These calculated values have been blurred a little, so none is exact

silicon, As_Si substitutional defect in the first coordination shell of As occupying one Si site by approximate HSE06 => binding energy evaluated at the valence band's top -0.66 eV
β-Ga2O3, vacancy of Ga next to a vacancy of O by approximate HSE06 (remark: a lower state of v_Ga–v_O(+2) may be missing; v_Ga–v_O can rearrange into a lower defect; v_Ga can rearrange into a lower defect) => complex binding energy, v_Ga(0) + v_O(+2) → v_Ga–v_O(+2) 1.83 eV
4H-SiC, beryllium in place of one silicon atom next to phosphorus replacing a silicon atom by approximate HSE06 => binding energy, neutral complex from neutral partners 3.14 eV
alpha-quartz SiO2 [P3221], C on Si's site next to interstitial Cu by approximate HSE06 (remark: C_Si–Cu_i can rearrange into a lower defect) => binding energy (positive if they attract) (between neutral defects) 1.82 eV
α-Ge, nearest-neighbour configuration of substitutional P on the Ge site and the Bi-on-Ge substitution by approximate HSE06 => binding energy associated with Bi_Ge(+1) + P_Ge(+1) → Bi_Ge–P_Ge(+2) 0.01 eV
HfO2 [Pca21], La_Hf-Mg_Hf pair by approximate HSE06 (remark: the host may rearrange around La_Hf–Mg_Hf(+2); the host may rearrange around La_Hf(+1); the host may rearrange around Mg_Hf(+1)) => fixed-charge binding energy for La_Hf(+1) + Mg_Hf(+1) → La_Hf–Mg_Hf(+2) 1.03 eV
HfSiO4, C_O-V_O pair in the -2 charge state, zircon-type by approximate r2SCAN (remark: At the highest saddle the closed shell isn't the lowest electronic state) => migration energy (along [0 1 0]) 4.02 eV
AlN [P63mc], migration of interstitial lanthanum, wurtzite, charge +3 by approximate r2SCAN (remark: In r2SCAN a form with the displaced host atom further from the guest, or the host further rearranged, lies up to 1.0 eV below the lowest compact form) => migration enthalpy (within the (0 0 1) plane) 1.64 eV